| compound | functional | remark | electron barrier [eV] |
|---|---|---|---|
| PdSn4/gallium nitride (10-10) interface | ML-r²SCAN with HSE06 band edges | this method failed a lab check | 1.06 |